Compound	Space group	Method	Estimated band gap [eV]
HgPSb	P-3m1	ML-optB88-vdW	0.00
Ag4O4STe	P2_13	ML-DFT (r2SCAN)	1.16
PdTe5Y7	Cmcm	ML-DFT (r2SCAN)	0.00
Bi2Cd5K8SeTe5	C2/m	ML-r²SCAN+rVV10	0.96